Estimates for ideal, clean interfaces

ML-predicted r²SCAN+rVV10 gives the trigonal Sc2C (10-10)/cubic SrPd2 (100) interface an ideal work of separation (W_sep) of 2.89 J m⁻². ML-predicted r²SCAN+rVV10 gives the orthorhombic NbB (001)/orthorhombic Rb2ZnCl4 (010) interface (remark: this method failed a lab check: work of separation) an ideal work of separation (W_sep) of 0.76 J m⁻². ML-predicted r²SCAN+rVV10 predicts that the cubic RuAl (111)/rhombohedral Ca2PI (0001) interface (remark: this method failed a lab check: work of separation) has an ideal work of separation (W_sep) of 0.88 J m⁻². ML-predicted r²SCAN+rVV10 gives the rhombohedral Ti5Al2C3 (0001)/tetragonal Hf3Ge2 (111) interface an ideal work of separation (W_sep) of 3.46 J m⁻². ML-predicted r²SCAN+rVV10 gives the oP10-CrB4 (100)/cubic Si (100) interface (remark: this method failed a lab check: work of separation) an ideal work of separation (W_sep) of 3.92 J m⁻². ML-predicted r²SCAN+rVV10 predicts that the cubic HfB12 (100)/rhombohedral InF3 (10-14) interface (remark: this method failed a lab check: work of separation) has an ideal work of separation (W_sep) of 2.19 J m⁻². ML-predicted r²SCAN+rVV10 predicts that C2/m NbTe2(10-1) on P4/nmm BiOF(001) (remark: this method failed a lab check: work of separation) has an ideal work of separation (W_sep) of 0.21 J m⁻². ML-predicted r²SCAN+rVV10 gives Im-3m Li(100) on Pm-3m Ti3AlN(111) an ideal work of separation (W_sep) of 1.94 J m⁻². ML-predicted r²SCAN+rVV10 gives C2/m NbSb2(20-1) on C2/c SrGa4O7(100) (remark: this method failed a lab check: work of separation) an ideal work of separation (W_sep) of 1.12 J m⁻². ML-predicted r²SCAN+rVV10 predicts that the CaCu5-type ThIr5 (0001)/delafossite PtCoO2 (01-12) interface has an ideal work of separation (W_sep) of 3.23 J m⁻². ML-predicted r²SCAN+rVV10 gives the tetragonal Mo2N (001)/FeB-type TiB (101) interface an ideal work of separation (W_sep) of 4.29 J m⁻². ML-predicted r²SCAN+rVV10 predicts that the tetragonal TaP (103)/cubic CoSi2 (111) interface has an ideal work of separation (W_sep) of 2.2 J m⁻².